Rough figures, taken from calculations and perturbed at random

Q: What does approximate HSE06 hybrid DFT give for the Ca_Hf–C_O center in monoclinic HfO₂?
A: The transition level above valence band (-3/-4) is 4.02 eV.